compound & functional & remark & n-type barrier height [eV] \\
\hline
P63/mmc Re(10-10) on R-3c IrF3(01-12) & ML-r²SCAN+rVV10 with HSE06 band edges & this method failed a lab check & 2.37 \\
Fm-3m TiN(100) on C2/m Al2O3(100) & ML-r²SCAN+rVV10 with HSE06 band edges & this method failed a lab check & 1.52 \\
P42/mnm MoO2(100) on Pnma NdRhO3(100) & ML-r²SCAN+rVV10 with HSE06 band edges & this method failed a lab check; 4f levels left out & 0.96 \\
NbAu$_2$ (10$\bar{1}$0) (P6/mmm)/TlInS$_2$ (0001) (P6$_3$/mmc) & ML-r²SCAN+rVV10 with HSE06 band edges & this method failed a lab check & -0.24 \\